Estimated by a model fitted to DFT

ML-r2SCAN predicts that vacancy-assisted C on O sites (with V_O) carrying total charge 0 in BeO (wurtzite) has a long-range migration barrier of 3.03 eV.

estimated HSE06 gives Lu at a site normally held by In in the first coordination shell of a single W atom replacing Zn in InGaZnO4 in P2/m (an ordered alloy) (remark: shallow levels aren't counted) an energy of the +4/+3 transition above the valence band top of 1.54 eV.

ML-estimated r2SCAN gives the +2 state of Mg on the C site paired with a C vacancy in 3C-SiC an energy barrier for diffusion (excluding formation) of 5.47 eV.

ML-predicted HSE06 gives Hf replacing a Sr atom next to Si substituting for Ti in tetragonal SrTiO3 in I4/mcm a Fermi-level-dependent binding energy at mid-gap of 0.04 eV.

ML-estimated HSE06 predicts that a Na interstitial beside an As_N substitution in wurtzite GaN (remark: shallow levels aren't counted) has a thermodynamic charge transition level (+2/+1) from the valence band of 0.02 eV.

ML-predicted HSE06 predicts that a complex of a Sc_Zn substitution and interstitial Zn in wurtzite ZnO in P63mc has a complex binding energy, Sc_Zn(+1) + Zn_i(+2) → Sc_Zn–Zn_i(+3) of -0.93 eV.

surrogate HSE06 predicts that a single Ca atom replacing Hf paired with substitutional Ni on the Hf site at nearest-neighbour distance in ferroelectric orthorhombic HfO2 has a binding energy (positive if they attract) (Ca_Hf(-2) + Ni_Hf(-2) → Ca_Hf–Ni_Hf(-4)) of -0.38 eV.

ML-estimated HSE06 predicts that an empty O lattice site in the first coordination shell of Be substituting for Y in bixbyite Y2O3 (remark: shallow levels aren't counted) has a thermodynamic charge transition level (+2/+1) from the valence band of 0.8 eV.

surrogate HSE06 predicts that In on Ti's site next to interstitial H in anatase TiO2 has a pair binding energy for a Fermi level at the conduction band's bottom of 0.15 eV.

ML-estimated HSE06 predicts that interstitial Br [-1] in rhombohedral LaAlO3 has a migration barrier of 1.14 eV.

surrogate r2SCAN predicts that vacancy-assisted Ca on Rh sites (with V_Rh) in fcc Rh has a long-range migration barrier of 1.98 eV.

surrogate HSE06 predicts that Cd substituting for Al and Si on the Al sublattice on neighbouring sites in α-Al2O3 (remark: shallow levels aren't counted) has a 0/-2 charge-state transition energy above the VBM of 7.32 eV.

ML-estimated HSE06 predicts that In on Si's site next to Sc on Si's site in diamond cubic Si in Fd-3m (remark: shallow levels aren't counted) has a 0/-1 charge-state transition energy above the VBM of 0.88 eV.

surrogate HSE06 predicts that substitutional As on the N sublattice paired with P at a Si site in β-Si3N4 has a binding energy evaluated at the conduction band's bottom of 1.55 eV.

ML-predicted r2SCAN predicts that Si atom at an interstitial site, q = 0 in HfZrO4 in Pc (ordered ferroelectric) has a migration barrier of 1.24 eV.

ML-estimated HSE06 gives the nearest-neighbour pair of Sr on the Si sublattice and Be substituting for Si in alpha-quartz SiO2 in P3221 (remark: shallow levels aren't counted) a ε(+1/0) above the valence band maximum of 1.2 eV.

estimated HSE06 gives the 1NN complex of a single Ca atom replacing Zr with the Hf_Zr substitutional defect in monoclinic ZrO2 a binding energy (positive if they attract) (Fermi level at the host's own trapped hole's level) of 0.02 eV.

estimated HSE06 predicts that a S_O substitution next to an extra, interstitial N atom in MgO in Fm-3m (remark: shallow levels aren't counted) has a +3/+2 charge-state transition energy above the VBM of 1.07 eV.

ML-HSE06 predicts that an interstitial N atom and the Mg-on-Si substitution on neighbouring sites in sinoite (Si2N2O) (remark: shallow levels aren't counted) has a +2/+1 ionization level above the VBM of 0.3 eV.

ML-predicted HSE06 gives the B_Si-Sn_Si complex in HfSiO4 in I41/amd (remark: shallow levels aren't counted) a transition level above valence band (+2/+1) of 0.09 eV.

ML-predicted HSE06 gives interstitial Ge, q = +2 in ZnSe in F-43m (zinc-blende) an activation energy for migration of 0.91 eV.

estimated HSE06 hybrid DFT predicts that vanadium (V, which isn't a vacancy) on Si's site next to interstitial O in zinc-blende SiGe in F-43m (an ordered alloy) (remark: shallow levels aren't counted) has an acceptor level (0/1−) above E_v of 0.62 eV.

ML-HSE06 predicts that a single Be atom replacing La next to N substituting for O in hexagonal La2O3 in P-3m1 has a fixed-charge binding energy for Be_La(-1) + N_O(+2) → Be_La–N_O(+1) of 1.41 eV.

estimated HSE06 predicts that one K atom in an interstitial position and the B vacancy side by side in hexagonal BN has a pair binding energy (v_B(-2) + K_i(+1) → v_B–K_i(-1)) of 5.18 eV.

ML-estimated HSE06 predicts that the Cl_N-V_Al pair in w-AlN (remark: shallow levels aren't counted) has an energy of the +2/+1 transition above the valence band top of 0.84 eV.

surrogate r2SCAN gives Ir-site Bi with an adjacent Ir vacancy in Ir (fcc) a rate-limiting migration barrier of 2.68 eV.

estimated HSE06 gives a carbon atom occupying an oxygen site paired with nitrogen in place of one oxygen atom in rutile SnO2 in P42/mnm a neutral complex dissociation energy of 2.71 eV.

estimated r2SCAN predicts that Cd on interstitial sites carrying total charge 0 in Y3Al5O12 in Ia-3d (garnet) has a diffusion barrier of 0.53 eV.

ML-HSE06 gives a single C atom replacing O next to substitutional N on the O site in rutile GeO2 a binding energy (positive if they attract) (C_O(0) + N_O(0) → C_O–N_O(0)) of 1.42 eV.

ML-predicted HSE06 gives gallium on the phosphorus site beside carbon replacing an indium atom in zinc-blende InP (remark: shallow levels aren't counted) a distance of the +1/0 level below the conduction band of 0.7 eV.

ML-predicted HSE06 predicts that the Fe_Ga-In_Ga pair in cubic GaP has a complex binding energy, Fe_Ga(-1) + In_Ga(0) → Fe_Ga–In_Ga(-1) of 0.04 eV.

surrogate HSE06 predicts that Te on O's site next to interstitial O in monoclinic Ga2O3 (remark: shallow levels aren't counted) has a transition level above valence band (0/-2) of 3.24 eV.